crystal  space group  system  theory  remark  result
amorphous Si$_{0.8}$Y$_{0.2}$O$_{1.244}$N$_{0.437}$  -  -  an ML model of a learned potential  -  mass per unit volume 3.1 g cm⁻³
I4/mcm RbN$_3$(100) grown on P6$_3$/mmc Mg(0001)  -  -  ML-r²SCAN+rVV10  this method failed a lab check  interfacial work of separation 0.4 J/m2
amorphous Nb73Ti27 oxide  -  -  ML-r²SCAN+rVV10  a learned potential made the glass  density (d) 4.2 g cm⁻³
Be2ZnSi4TeS2  P21/m  (20-3) surface, from the bulk band edges  ML-r²SCAN+rVV10  -  ionization potential 4.9 eV
monolayer ZrNCl on Ir(111)  -  -  ML-r²SCAN+rVV10 with HSE06 band edges  this method failed a lab check  electron injection barrier 0.5 eV
CdZnInOF5  Pna2_1  -  ML-HSE06  -  predicted band-gap energy 3.5 eV
P3121 Te(10-10) on Fm-3m KH(110), fit 3  -  -  ML-r²SCAN+rVV10 with HSE06 band edges  -  valence band discontinuity ΔE$_v$ (positive if higher in the film) 1.6 eV
SiGe(110) contacted by CrB  -  -  ML-r²SCAN with HSE06 band edges  this method failed a lab check  electron injection barrier 0.6 eV